Neural-network predictions for known or invented materials (not calculations):

[ML-r²SCAN] K3MgZn14P11 (space group P-4m2): formation energy = -0.42 eV per atom
[ML-r²SCAN+rVV10] Sc₂TiAs (space group No. 63), (130) face: work function = 3.56 eV
[ML-r²SCAN] ZrPdAl₂ (space group No. 123): predicted band gap = 0.00 eV
[ML-GGA-PBEsol] W₃SiN₆ (space group No. 157), (101̄0) face: surface energy = 2.79 J/m²
[ML-r²SCAN with HSE06's shift] amorphous SiTeZrOx (Si:Te:Zr = 48:31:21) (remark: a learned potential made the glass; this method failed a lab check): predicted Tauc gap = 4.25 eV
[ML-r²SCAN] CdAl3As3Se (space group R3m): predicted band gap = 1.91 eV
[ML-r²SCAN] NaBCr₂O₈·2H₂O (space group No. 12): bulk modulus = 31.1 GPa
[ML-r²SCAN+rVV10 with HSE06 band edges] Ru(0001)/SnO₂(100) (rutile type): electron barrier = 0.06 eV
[ML-r²SCAN] amorphous S67As25Ge8 oxide (remark: a learned potential made the glass): static dielectric constant = 6.83
[ML-r²SCAN] stannous chlorofluoride (space group No. 33): static dielectric constant = 24.4
[ML-r²SCAN+rVV10 with HSE06 band edges] single-layer ZrS₃ contacted by graphite (remark: this method failed a lab check): electron barrier = 0.16 eV
[ML-r²SCAN+rVV10 with HSE06 band edges] FeNi₃(111) contact to AlAs(110) (remark: this method failed a lab check): electron barrier = 0.67 eV
[ML-r²SCAN] Zr₄Ag₂Ge₃Ir₂Rh₄ (space group No. 51): shear modulus = 72 GPa
[ML-r²SCAN with HSE06 band edges] Ti₃Ga on top of ZnO(0001) (remark: this method failed a lab check): electron barrier = -0.52 eV
[ML-HSE] YTaNb2O6 (space group C2221): electronic permittivity = 7.48
[ML-r²SCAN] crystalline Cd₃ZrC₄/Al₂O₃ (remark: a learned potential made the glass): unrelaxed work of separation = 1.21 J/m²